Learned estimates of DFT results:

With ML-r²SCAN, we obtain for IrRh₄Ti₃ [Pmmm] an electronic density of states at the Fermi level N(E_F) of 0.549 per eV per atom.
With ML-r²SCAN, we obtain for SnIr3B3 [R-3] an electrical resistivity times electron MFP of 32.1 ×10⁻¹⁶ Ω m².
Calculations on Na₇Co₃Gd₁₀O₂₄ [Amm2] with ML-r²SCAN yield a magnetisation μ_0M of 0.018 T.
Calculations on ZrIrPb [Cmcm] with ML-r²SCAN yield a ρλ along the worst axis of 50 ×10⁻¹⁶ Ω m².